Approximate values from a learned model for materials that may not exist (not first-principles results)

Calculations on Mg2Nb2O7 [P21/c, no. 14] (at 300 K) with ML-DFT (r2SCAN) yield an isotopically pure κph of 5.8 W/(m K). Calculations on TaVO4 [I41md] (at 300 K) with ML-r²SCAN+U yield an isotopically pure κph of 11.2 W/(m K). Calculations on CaAl2Te4 [P4/nbm, no. 125] (temperature: 300) with ML-r²SCAN+rVV10 yield an average lattice thermal conductivity κL at 300 K without isotope scattering (Boltzmann transport equation, r2SCAN) of 1.59 W/(m K). Calculations on FeRhTeO6 [C2/c] (at 300 K) with ML-DFT (r2SCAN) yield an isotopically pure κph of 10.1 W/(m K). With ML-r²SCAN+rVV10, we obtain for lithium zinc thiophosphate [I-4, no. 82] an average lattice thermal conductivity κL at 300 K without isotope scattering (Boltzmann transport equation, r2SCAN) of 5.1 W/(m K). Calculations on CaZnOSe [R3m] (at 300 K) with ML-DFT (r2SCAN) yield an isotopically pure κph of 7.2 W/(m K). Calculations on RbCuO2 [Cmcm, no. 63] (at 300 K) with ML-DFT (r2SCAN) yield an isotopically pure κph of 5.6 W/(m K). Calculations on C14H18N2O [P-1, no. 2] with ML-r²SCAN+rVV10 yield an average lattice thermal conductivity κL at 300 K without isotope scattering (Boltzmann transport equation, r2SCAN) of 1.73 W/(m K). Calculations on ZnAsO3Cl [Pnma, no. 62] (at 300 K) with ML-DFT (r2SCAN) yield an isotopically pure κph of 1.63 W/(m K). Calculations on BaP2O6 [C2/c] with ML-DFT (r2SCAN) yield an average lattice thermal conductivity κL at 300 K without isotope scattering (Boltzmann transport equation, r2SCAN) of 2.15 W/(m K). Calculations on CuNbSe3 [Cc, no. 9] (temperature: 300) with ML-DFT (r2SCAN) yield an average lattice thermal conductivity κL at 300 K without isotope scattering (Boltzmann transport equation, r2SCAN) of 3.7 W/(m K). Calculations on ordered BeTe0.5Se0.5 [Pmc21, no. 26] (at 300 K) with ML-r²SCAN+rVV10 yield an isotopically pure κph of 59 W/(m K).